Estimates for ideal, clean interfaces

formula	method	remark	result
Al-terminated 312 MAX-type Ti3AlC2(0001) with a Cu3Au(111) overlayer	ML-estimated r2SCAN+rVV10	this method has passed no lab check, and failed one on pairs that react	work of interfacial separation per unit area 3.09 J/m^2
Pm-3m YMg(100) on P42/mnm MoO2(100)	ML-estimated r2SCAN+rVV10	-	interface separation energy 3.39 J/m^2
cubic V3Ge(111) on top of C15 ScNi2(100)	ML-estimated r2SCAN+rVV10	-	interface separation energy 4.03 J/m^2
Ti-terminated 312 MAX-type Ti3SiC2(0001) with a NiAl(110) overlayer	ML-estimated r2SCAN+rVV10	this method has passed no lab check, and failed one on pairs that react	work of interfacial separation per unit area 4.09 J/m^2
cubic SnF3(100) on top of rhombohedral CuGaO2(01-12)	ML-estimated r2SCAN+rVV10	-	interface separation energy 0.68 J/m^2
cubic YPt3(110) on top of orthorhombic CaZrO3(100)	ML-estimated r2SCAN+rVV10	this method failed a lab check: work of separation	interface separation energy 2.31 J/m^2
delafossite PtCoO2(01-12) on top of rhombohedral Ni3Se2(01-12)	ML-estimated r2SCAN+rVV10	-	interface separation energy 1.33 J/m^2
tetragonal MoO2(100) on top of AlB2-type YSi2(10-10)	ML-estimated r2SCAN+rVV10	-	interface separation energy 1.87 J/m^2
cubic CoAl(110) on top of cubic ZrRh3(100)	ML-estimated r2SCAN+rVV10	-	interface separation energy 4.5 J/m^2
fcc Ni(111) on top of cubic SnTe(100)	ML-estimated r2SCAN+rVV10	this method failed a lab check: work of separation	interface separation energy 2.08 J/m^2
fcc Al(110) on top of cubic TiIr3(111)	ML-estimated r2SCAN+rVV10	-	interface separation energy 3.86 J/m^2
orthorhombic Mo2C(101) on top of trigonal SnS2(0001)	ML-estimated r2SCAN+rVV10	this method failed a lab check: work of separation	interface separation energy 2.79 J/m^2
fcc Pt(110) on top of hexagonal WC(11-20)	ML-estimated r2SCAN+rVV10	-	interface separation energy 5.16 J/m^2
Fm-3m NbN(100) on P6/mmm TaB2(10-11)	ML-estimated r2SCAN+rVV10	-	interface separation energy 2.25 J/m^2
Fm-3m ScSe(100) on P-6m2 WC(10-10)	ML-estimated r2SCAN+rVV10	-	interface separation energy 2.67 J/m^2
β′-NbRu(101) on top of orthorhombic Sr2Si(010)	ML-estimated r2SCAN+rVV10	this method failed a lab check: work of separation	interface separation energy 2.34 J/m^2
hexagonal TiB2(0001) on top of fcc Pd(100)	ML-estimated r2SCAN+rVV10	-	interface separation energy 5.78 J/m^2
cubic Ir(110) on top of D03 Fe3Si(100)	ML-estimated r2SCAN+rVV10	-	interface separation energy 5.77 J/m^2
cubic ErAuSn(110) on top of cubic GaN(110)	ML-estimated r2SCAN+rVV10	-	interface separation energy 2.23 J/m^2
hexagonal V2AlC(0001) on top of chalcopyrite AgAlTe2(110)	ML-estimated r2SCAN+rVV10	this method failed a lab check: work of separation	interface separation energy 2.44 J/m^2
orthorhombic AgCuS(001) on top of trigonal SnSe2(0001)	ML-estimated r2SCAN+rVV10	-	interface separation energy 0.48 J/m^2
cubic TbHg(110) on top of CsCl-type YbIn(111)	ML-estimated r2SCAN+rVV10	-	interface separation energy 1.88 J/m^2
Pm-3n V3Sb(100) on P4132 Ta3Al2C(100)	ML-estimated r2SCAN+rVV10	-	interface separation energy 4.6 J/m^2
hexagonal Nb4AlC3(0001) on top of tetragonal LaOF(100)	ML-estimated r2SCAN+rVV10	this method failed a lab check: work of separation	interface separation energy 0.99 J/m^2